## Sr<sub>4</sub>Cu<sub>12</sub>Ag<sub>4</sub>Bi<sub>3</sub>As<sub>3</sub> in P4mm
ML-r2SCAN meta-GGA results
intrinsic resistivity at 300 K: 28.1 micro-ohm cm

## Rb<sub>2</sub>CaCd<sub>2</sub>O<sub>4</sub> in C2/m
ML-r2SCAN meta-GGA results
m<sub>e</sub>*: 0.42 m₀

## LiSbSe<sub>2</sub> in Pnma, pair of Li_Sb and Sb_Li antisite defects, charge: 0
ML-r2SCAN+rVV10 results
total energy change on exchanging the positions of two nearby atoms: 0.78 eV

## Zr<sub>9</sub>Pd<sub>8</sub>N<sub>3</sub>Cl<sub>3</sub> in P1
ML-HSE06 hybrid DFT results
predicted VBM–CBM gap: 0.00 eV

## tungstia in P2<sub>1</sub>/c, interstitial Cu atom
an ML model of the study of a defect (r2SCAN, against HSE06's band edges) results
remark: further charges may be stable
defect formation energy at mid-gap under the most favorable growth conditions: -1.20 eV

## Fe<sub>2</sub>NiCl<sub>6</sub> in Pccm
ML-r2SCAN+U results
predicted VBM–CBM gap: 2.59 eV

## AgBeAlTe<sub>3</sub> in Cm, substitutional vanadium impurity at the Ag site
ML-HSE06 hybrid DFT results
remark: further charges may be stable
acceptor ionization energy (0/-): 1.69 eV

## Bi<sub>4</sub>NiPd<sub>8</sub>Te<sub>6</sub> in P4<sub>2</sub>/mmc
ML-r2SCAN meta-GGA results
E<sub>f</sub>: -0.29 eV/atom

## Cu<sub>2</sub>SO<sub>2</sub> in P4<sub>1</sub>2<sub>1</sub>2
ML-HSE06 hybrid DFT results
predicted VBM–CBM gap: 1.76 eV

## PbAl2S4 in Pnma, (101) surface, from the bulk band edges
ML-HSE06 hybrid DFT results
E<sub>vac</sub> − E<sub>VBM</sub>: 6.90 eV

## In<sub>0.9375</sub>Al<sub>0.0625</sub>As<sub>0.875</sub>Sb<sub>0.125</sub>/In<sub>0.5625</sub>Ga<sub>0.4375</sub>As<sub>0.8125</sub>Sb<sub>0.1875</sub> heterojunction, pseudomorphic on In<sub>0.625</sub>Al<sub>0.375</sub>As(001)
ML-HSE06+SOC results
remark: this method failed a lab check
conduction band offset ΔE<sub>c</sub> (positive if lower in the first layer): 0.08 eV

## ordered Ba<sub>0.5</sub>Sr<sub>0.5</sub>HfCrO<sub>6</sub> in P-1
ML-r2SCAN meta-GGA results
predicted VBM–CBM gap: 2.63 eV